This document contains no calculations or measurements, only machine-learned estimates of what each named method would give. Some random noise has been added.

Based on surrogate r2SCAN, the best-site segregation energy for one Bi atom in place of a host Si atom at the interface between amorphous Nb0.9Ti0.1O2.45 and SiGe(001) (remark: an idealized interface; a learned potential made the glass) is estimated at -1.4 eV.
The pair binding energy that surrogate HSE06 assigns to the nearest-neighbour configuration of one C atom in place of a host Sc atom and a vacant O site in Sc2O3 (Ia-3) (remark: all defects neutral) is about 1.3 eV.
Surrogate r2SCAN puts the segregation energy (energy change on moving the dopant from inside the semiconductor to its most stable interface site) for the Cr_i defect at the plane of contact between Eu and SiGe(001) (remark: an idealized interface) at -2.58 eV.
The binding energy (neutral pair relative to its separate neutral parts, positive if bound) that surrogate HSE06 assigns to Re on the Ge sublattice with a single Cr interstitial as its nearest neighbour in germanium is about 2.2 eV.
When a layer of Sc(0001) on a substrate of B-ended ZrB2(0001) (aluminium diboride structure) with N at a coverage of 0.43 ML sandwiched between them (remark: this method has passed no lab check, and failed one on pairs that react) is treated with surrogate r2SCAN+rVV10, the impurity-modified work of separation is 5.5 J/m².
The entry for one P atom in place of a host Ge atom located at the Ge(111)/La5Si3 (relaxed from COD 1531377) boundary (remark: an idealized interface) records the surrogate r2SCAN segregation energy (energy change on moving the dopant from inside the semiconductor to its most stable interface site) as -1.25 eV.
With surrogate r2SCAN, the bulk-to-interface transfer energy (dopant energy at the best interface site minus that in the semiconductor) for B at a site normally held by Si placed at the Pt3Pb-on-Si(001) interface (remark: an idealized interface) is -0.63 eV.
The surrogate HSE06 functional places the neutral-pair binding energy for the nearest-neighbour pair of an interstitial Al atom and one Nb atom in an interstitial position in 3C-SiC at about 1.7 eV.
Applied to the CuAu(101)/FeB-type TiSi(210) boundary decorated with 6.2 C atoms per square nanometre (remark: this method has passed no lab check, and failed one on pairs that react), surrogate r2SCAN+rVV10 gives the work of separation (relaxed, with the impurity staying on whichever surface gives the lower energy) as about 1.84 J/m2.
The surrogate r2SCAN number for the relaxed separation work (lower of the values for leaving the impurity on the film or on the substrate) of the CuZn(110)/Ni2Si(210) (Co2Si structure) stack with 9.7 atoms of O per square nanometre between the layers (remark: not checked against measurements) is 1.5 J/m2.
[surrogate r2SCAN+rVV10] The interfacial work of separation for Sn(100) on TiN(001) (rock salt structure) with an amount of B equivalent to 1.20 ML where the two meet (remark: this method has passed no lab check, and failed one on pairs that react) is 2.0 J/m².
Here the trapping energy (energy released when the neutral cluster binds one more neutral interstitial) for a dopant-vacancy complex of composition Ge3V in silicon after capturing the Ti_i defect is given by surrogate HSE06 as 3.11 eV.
Question: For Sc(0001) on B-ended HfB2(0001) (aluminium diboride structure) with 0.43 ML of C between them (remark: this method has passed no lab check, and failed one on pairs that react), what is the relaxed work of separation (impurity left on the energetically preferred surface) in surrogate r2SCAN+rVV10? Answer: 4.60 J/m2.
The binding energy (neutral pair relative to its separate neutral parts, positive if bound) for a single La atom replacing In next to H on the O sublattice in In2O3, according to surrogate HSE06, is 0.3 eV.
The surrogate r2SCAN data give the work of separation (relaxed separated slabs minus the joined interface, per unit area, with the impurity on its preferred side) for a layer of Pt(001) on a substrate of Pd2Si(11-21) (Fe2P structure) with 13.2 Cl atoms per square nanometre sandwiched between them (remark: not checked against measurements) as 1.94 J/m².
